Surrogate-model predictions

| Formula | Method | Ideal work of separation (W_sep) [J/m2] |
|---|---|---|
| R-3m As(0001) on P213 RhSi(110) | ML-r2SCAN+rVV10 | 0.91 |